Surrogate-model predictions

| crystal | space group | case | theory | remark | result |
|---|---|---|---|---|---|
| rutile (titania) | - | Li_Ti-B_Ti | estimated HSE06 | - | binding energy Eb (positive = bound) for (B_Ti-Li_Ti)⁻¹ formed from B_Ti⁰ + Li_Ti⁻¹ 0.8 eV |
| h-boron nitride | - | Fᵢ-F_N | surrogate HSE06 | - | binding energy Eb (positive = bound) for (F_N-Fᵢ)⁰ formed from F_N⁺¹ + Fᵢ⁻¹ 3.38 eV |
| wurtzite GaN | P63mc | interstitial Be next to interstitial vanadium (V, which isn't a vacancy) | surrogate HSE06 | shallow levels aren't counted | transition level (+4/+5) above Ev 0.62 eV |
| monoclinic IGZO | P2/m, no. 10 | Nb_Zn-Li_In, an ordered alloy | ML-predicted HSE06 | - | binding energy Eb (positive = bound) for neutral pair from neutral constituents 5.27 eV |
| monoclinic HfO2 | P21/c | interstitial Cu next to interstitial Li | ML-estimated HSE06 | - | binding energy Eb (positive = bound) for Fermi level at the host's own trapped hole's level -0.4 eV |
| low quartz (silicon dioxide) | - | Siᵢ-Be_Si | estimated HSE06 | - | binding energy Eb (positive = bound) for (Be_Si-Siᵢ)⁻² formed from Be_Si⁻² + Siᵢ⁰ 1.34 eV |
| theta-Al2O3 | C2/m | C on Al's site next to Hf on Al's site | ML-predicted HSE06 | shallow levels aren't counted | triple acceptor level (−3/−2) above Ev 6.24 eV |
| ZB gallium(III) arsenide | - | Fᵢ-Cu_Ga | ML-predicted HSE06 | - | binding energy Eb (positive = bound) for (Cu_Ga-Fᵢ)⁰ formed from Cu_Ga⁻¹ + Fᵢ⁺¹ 0.58 eV |
| tetragonal strontium titanium oxide | - | In_Ti-Ga_O | estimated HSE06 | - | binding energy Eb (positive = bound) for neutral pair from neutral constituents 2.22 eV |
| cubic gallium(III) phosphide | F4̄3m, no. 216 | carbon interstitial migration, zinc-blende, -2 charge state | ML-r²SCAN | - | migration barrier 1.23 eV |
| diamond-cubic Ge | Fd-3m | S on Ge's site next to Zn on Ge's site | ML-predicted HSE06 | - | binding energy Eb (positive = bound) for (S_Ge-Zn_Ge)⁰ formed from S_Ge⁺² + Zn_Ge⁻² 1.73 eV |
| cubic scandium(III) oxide | Ia3̄, no. 206 | vacancy-assisted diffusion of substitutional sulfur on oxygen sites, bixbyite, neutral | ML-predicted r²SCAN | - | migration barrier 3.13 eV |
| wurtzite AlN | P63mc | Ba on Al's site next to Mn on Al's site | ML-estimated HSE06 | - | binding energy Eb (positive = bound) for (Ba_Al-Mn_Al)⁺¹ formed from Ba_Al⁰ + Mn_Al⁺¹ 1.02 eV |
| cubic yttrium(III) oxide | Ia3̄, no. 206 | Cuᵢ-Si_Y | ML-HSE06 | - | binding energy Eb (positive = bound) for (Si_Y-Cuᵢ)⁻¹ formed from Si_Y⁻¹ + Cuᵢ⁰ 1.83 eV |
| zinc-blende indium(III) phosphide | F4̄3m, no. 216 | O_P-Hf_In | ML-predicted HSE06 | - | binding energy Eb (positive = bound) for Fermi energy at the conduction band edge 0.63 eV |
| 4H-silicon carbide | - | Sn_Si-Be_Si | ML-estimated HSE06 | - | binding energy Eb (positive = bound) for (Be_Si-Sn_Si)⁻¹ formed from Be_Si⁻¹ + Sn_Si⁰ 0.13 eV |
| sinoite (disilicon dinitride oxide) | - | Ta_Si-Li_Si | surrogate HSE06 | shallow levels aren't counted | acceptor level (−1/0) above Ev 2.09 eV |
| ZnSe | F-43m | Te migration by the vacancy mechanism, zinc-blende, on Se's site, paired with a vacancy of Se, charge 0 | ML-HSE06 | - | migration barrier 2.5 eV |
| bixbyite indium sesquioxide | Ia3̄, no. 206 | Oᵢ-S_O | surrogate HSE06 | - | binding energy Eb (positive = bound) for neutral pair from neutral constituents 0.95 eV |
| periclase (magnesia) | - | La_Mg-C_O | ML-HSE06 | - | binding energy Eb (positive = bound) for Fermi energy at the valence band edge -2.33 eV |
| wurtzite BeO | P63mc | Y on Be's site next to interstitial vanadium (V, which isn't a vacancy) | ML-HSE06 | shallow levels aren't counted | transition level (+3/+4) above Ev 1.95 eV |
| α-quartz GeO2 | P3121 | N on O's site next to Nb on Ge's site | ML-HSE06 | - | binding energy Eb (positive = bound) for neutral pair from neutral constituents 2.53 eV |
| diamond cubic silicon | Fd3̄m, no. 227 | Crᵢ-P_Si | ML-estimated HSE06 | shallow levels aren't counted | double donor level (+1/+2) above Ev 0.57 eV |
| CuAu-I ordered InGaAs2 | P-4m2 | Ag on Ga's site next to a vacancy of As, an ordered alloy | estimated HSE06 | - | binding energy Eb (positive = bound) for (Ag_Ga-V_As)⁰ formed from Ag_Ga⁻¹ + V_As⁺¹ 1.22 eV |
| tetragonal rutile stannic oxide | - | N_O-Mg_Sn | ML-estimated HSE06 | - | binding energy Eb (positive = bound) for (Mg_Sn-N_O)⁺⁵ formed from Mg_Sn⁺¹ + N_O⁺⁴ 3.57 eV |
| wurtzite zinc(II) oxide | - | Clᵢ-F_O | surrogate HSE06 | - | binding energy Eb (positive = bound) for (F_O-Clᵢ)⁺² formed from F_O⁺¹ + Clᵢ⁺¹ -0.47 eV |
| C | Fd-3m | Si on C's site next to interstitial Cr | ML-HSE06 | shallow levels aren't counted | acceptor level (−1/0) above Ev 4.6 eV |
| monoclinic gallia | - | Fᵢ-C_Ga | estimated HSE06 | - | binding energy Eb (positive = bound) for neutral pair from neutral constituents 3.95 eV |
| monoclinic zirconium oxide | P2₁/c, no. 14 | Liᵢ-Ga_O | estimated HSE06 | - | binding energy Eb (positive = bound) for (Ga_O-Liᵢ)⁺² formed from Ga_O⁺¹ + Liᵢ⁺¹ 0.25 eV |
| 2H-molybdenum(IV) sulfide | P6₃/mmc, no. 194 | O_S-In_Mo | estimated HSE06 | - | binding energy Eb (positive = bound) for (In_Mo-O_S)⁻¹ formed from In_Mo⁻¹ + O_S⁰ 0.36 eV |
| rhombohedral LaAlO3 | R-3c | vacancy of O next to interstitial Li | ML-predicted HSE06 | - | binding energy Eb (positive = bound) for neutral pair from neutral constituents 0.77 eV |
| CaF2 | Fm-3m | Ti on Ca's site next to Y on Ca's site | ML-HSE06 | - | binding energy Eb (positive = bound) for (Ti_Ca-Y_Ca)⁻² formed from Ti_Ca⁻¹ + Y_Ca⁻¹ 0.18 eV |